Estimated by a model fitted to DFT

Compound	Theory	Remark	Work of separation [J/m^2]
Cu(111) on C-ended Ti3AlC(001) (antiperovskite structure)	surrogate r2SCAN+rVV10	this method has passed no lab check, and failed one on pairs that react	2.8
rhombohedral ferric oxide (011̄2) covered by tetragonal indium(110)	surrogate r2SCAN+rVV10	this method failed a lab check: work of separation	0.9
tetragonal Sr₄As₂O(001) covered by tetragonal barium hydride chloride (001)	surrogate r2SCAN+rVV10	-	0.2
R-3m NaInSe2(11-20) on Fm-3m ScN(100)	surrogate r2SCAN+rVV10	-	0.5
trigonal CaO₂H₂(0001) covered by hexagonal cadmium selenide (101̄0)	surrogate r2SCAN+rVV10	-	0.3
gold(111) on top of baddeleyite-type hafnium oxide (001)	surrogate r2SCAN+rVV10	this method failed a lab check: a work of adhesion's change between two substrates	0.8
cubic trimolybdenum silicide (100) covered by hexagonal titanium diboride (101̄2)	surrogate r2SCAN+rVV10	-	4.4
La(001) on RuB2(210) (ruthenium diboride structure)	surrogate r2SCAN+rVV10	this method has passed no lab check, and failed one on pairs that react	3.1